This document contains no calculations or measurements, only machine-learned estimates of what each named method would give. Some random noise has been added.

If surrogate HSE06 is used for a vacant La site with Bi on the Al sublattice as its nearest neighbour in LaAlO3 (R-3c), the resulting binding energy (neutral pair relative to its separate neutral parts, positive if bound) is 5.4 eV.
The short answer is that the surrogate HSE06 pair binding energy (neutral charge states, negative if unbound) for Mo substituting for Si in the first coordination shell of Ag at a site normally held by Si in 4H-SiC is 1.06 eV.
The surrogate HSE06 prediction for the binding energy (energy released when two neutral defects form a neutral pair) of the first-neighbour pair formed by an extra Fe atom between lattice sites and the Ru interstitial in α-Al2O3 is -0.8 eV.
If you need the binding energy (cost of moving the two defects far apart, all species neutral) for one Y atom in place of a host Zn atom paired with an empty Zn lattice site at nearest-neighbour distance in ZnTe, surrogate HSE06 gives 2.0 eV.
The pair binding energy that surrogate HSE06 assigns to the 1NN complex of a single Pd interstitial with Zr at a site normally held by Mg in rock-salt MgO (remark: all defects neutral) is 1.9 eV.
The surrogate HSE06 value of the pair stabilization energy (energy saved by combining two neutral defects into a neutral complex) for the P-on-N substitution paired with the Au interstitial at nearest-neighbour distance in AlN is 0.8 eV.
For Mo at an interstitial site and Ge occupying one Ga site in adjacent positions in the zinc-blende GaSb lattice, we find the surrogate HSE06 pair binding energy (energy of the isolated neutral defects minus that of the neutral pair) to be -0.1 eV.
If surrogate HSE06 is used for the nearest-neighbour configuration of the Cl_O substitutional defect and one Te atom in place of a host O atom in Ga2O3 (C2/m), the resulting pair stabilization energy (energy saved by combining two neutral defects into a neutral complex) is -0.8 eV.
In surrogate HSE06, the association energy (energy released on pairing, with all species neutral) associated with C substituting for O immediately neighbouring W at a site normally held by Hf in Hf0.5Zr0.5O2 in hafnia's polar orthorhombic form, with Hf and Zr in alternate (001) planes is about 1.6 eV.
Entry for a complex of Ta at an interstitial site and interstitial O at nearest-neighbour separation in GaAs (F-43m): surrogate HSE06 neutral-pair binding energy = 1.6 eV.
At the surrogate HSE06 level, the defect-pair binding energy for substitutional Br on the O site adjacent to a single Zn interstitial in quartz-type GeO2 (remark: all defects neutral) is -0.5 eV.
The complex binding energy (sum of the two neutral formation energies minus that of the neutral pair) obtained with surrogate HSE06 for Hf substituting for In and interstitial Fe in adjacent positions in the InGaZnO4 (P2/m) lattice is 0.13 eV.
We report the surrogate HSE06 binding energy for the first-neighbour pair formed by the Ta_Hf substitutional defect and Si substituting for O in monoclinic HfO2 (remark: all defects neutral) as about 1.89 eV.
The predicted pair binding energy (neutral charge states, negative if unbound) for the Cr_Zr substitutional defect and the Fe_Zr substitutional defect side by side in Hf0.5Zr0.5O2 in hafnia's polar orthorhombic form, with Hf and Zr in alternate (001) planes, using surrogate HSE06, is about 1.1 eV.
Density functional theory with surrogate HSE06 puts the pairing energy (isolated neutral defects minus neutral pair, positive if bound) for an interstitial N atom as a nearest neighbour of a single Na atom replacing Ti in SrTiO3 at 1.5 eV.
We report the surrogate HSE06 pair binding strength (energy by which the neutral pair lies below its separate neutral constituents) for the Ba-on-Ga substitution and interstitial Zr on neighbouring sites in GaP (F-43m) as 3.0 eV.
The value we adopt for the surrogate HSE06 pair binding energy (energy of the isolated neutral defects minus that of the neutral pair) of a complex of an extra Cu atom between lattice sites and substitutional Te on the O site at nearest-neighbour separation in CeO2 (Fm-3m) is about 0.05 eV.
